Machine-learning estimates, not calculations

[ML-r2SCAN+rVV10] cubic CuS₂(110)/hexagonal VB₂(101̄1) interface: work of separation = 1.96 J/m2
[ML-r2SCAN+rVV10] cubic Pd(111)/hexagonal Ru(101̄0) interface: work of separation = 4.73 J/m2